Provenance: each value below was estimated by a machine-learned model emulating the named method, and none was calculated or measured. Some random noise has been added.

ML-estimated r2SCAN minimum segregation energy (interface minus semiconductor interior, at the most favourable site) for a substitutional Zn atom at the interface of Y3Ge5 on Si(111) (remark: an idealized interface): -1.58 eV.
We report the ML-estimated r2SCAN dopant segregation energy for a single Fe interstitial in the interfacial region of TiNi2Ga/Si(111) (remark: an idealized interface) as -1.26 eV.
Using ML-estimated r2SCAN, we find that the segregation energy per dopant atom for the Li_i defect at an interface site in the Bi/Ge(111) stack (remark: an idealized interface) is -0.9 eV.
ML-estimated r2SCAN predicts the energy of segregation (dopant at the optimal interface site minus dopant in the semiconductor) for an interface between Sr5Ge3 and Si(110) containing As on a host lattice site (remark: an idealized interface) to be -1.4 eV.
Evaluating the dopant segregation energy for an extra C atom between lattice sites where Sb meets Si(111) (remark: an idealized interface) with ML-estimated r2SCAN gives about -1.5 eV.
Using ML-estimated r2SCAN, we find that the dopant segregation energy (best interface site relative to the semiconductor interior, negative if the interface is preferred) for an interstitial Li atom at the interface that Si(001) forms with amorphous Hf0.6Mg0.4O1.6 (remark: an idealized interface; a learned potential made the glass) is -1.9 eV.
[ML-estimated r2SCAN] The segregation energy (final minus initial energy as the dopant leaves the semiconductor interior for the best interface site) for Bi occupying one Ge site in the interfacial region of Sr (fcc)/Ge(111) (remark: an idealized interface) is -1.6 eV.
For the Sb_Si substitutional defect at the Si(001) face beneath a layer of ZrOs (remark: an idealized interface), ML-estimated r2SCAN gives the interface segregation energy as -1.2 eV.
ML-estimated r2SCAN segregation energy (energy change on moving the dopant from inside the semiconductor to its most stable interface site) for one In atom in place of a host Si atom where La meets Si(001) (remark: an idealized interface): -1.4 eV.
Within ML-estimated r2SCAN, the interface segregation energy (lowest-energy interface site minus semiconductor bulk site) for Bi on a host lattice site at the plane of contact between NiAs2 (relaxed from COD 9012572) and Ge(001) (remark: an idealized interface) comes to -1.6 eV.
The ML-estimated r2SCAN value of the segregation energy (minimum dopant energy over interface sites minus its energy within the semiconductor) for a single Zn interstitial at the interface between Mo3Si and Ge(111) (remark: an idealized interface) is -2.5 eV.
The ML-estimated r2SCAN result for the segregation energy per atom (most stable interface position minus a position inside the semiconductor) of the Ga-on-Si substitution in the interfacial region of amorphous La0.8Si0.2O1.6/Si(001) (remark: an idealized interface; a learned potential made the glass) is -0.5 eV.
The ML-estimated r2SCAN number for the segregation energy per dopant atom of W at an interstitial site at the interface between SrSi (relaxed from COD 1538529) and Si(110) (remark: an idealized interface) is -1.3 eV.
System: the EuSi2/SiGe(001) heterointerface hosting the Al_i defect (remark: an idealized interface); functional: ML-estimated r2SCAN; dopant segregation energy (positive if the dopant prefers the semiconductor interior to every interface site): -3.1 eV.
In ML-estimated r2SCAN, the dopant segregation energy (best interface site relative to the semiconductor interior, negative if the interface is preferred) associated with C at an interstitial site at the interface of PtSi (MnP type) on Ge(111) (remark: an idealized interface) is -1.63 eV.
If ML-estimated r2SCAN is used for the amorphous Hf0.5Zr0.5O1.45N0.36/Si(001) interface with a single Sc interstitial (remark: an idealized interface; a learned potential made the glass), the resulting best-site segregation energy is -4.76 eV.
